Within ML-hybrid DFT (HSE06), O9 Sr3 Ti1 W1 Zn1 (space group P63mc) is found to have an estimated VBM–CBM gap of 4.26 eV.
Within ML-DD-r²SCANH with spin-orbit coupling, Cd2 La1 O6 Ta1 (space group P21/c) is found to have an estimated VBM–CBM gap of 4.85 eV.